Neural-network predictions for materials that may not exist

We ran ML-r2SCAN+rVV10 on Sr$_{3}$Pu$_{2}$S$_{7}$ [#136] (absolute temperature 300 K) and found that its κ$_{lat}$ without phonon-isotope scattering is 2.00 W m⁻¹ K⁻¹.
We ran ML-r2SCAN+rVV10 on KNa$_{3}$InZn$_{3}$CSb$_{15}$ [#6] (temperature: 300) and found that its directionally averaged lattice thermal conductivity κ$_{l}$ at 300 K for a monoisotopic composition (Peierls–Boltzmann equation, r2SCAN) is 0.58 W m⁻¹ K⁻¹.
We ran ML-r²SCAN on KTb2B3PbS10 [Pc] (at 300 K) and found that its κ$_{lat}$ without phonon-isotope scattering is 0.56 W m⁻¹ K⁻¹.
When Cs$_{2}$NaInP$_{2}$ [#72] (absolute temperature 300 K) is calculated with ML-r2SCAN+rVV10, the κ$_{lat}$ without phonon-isotope scattering is 1.68 W m⁻¹ K⁻¹.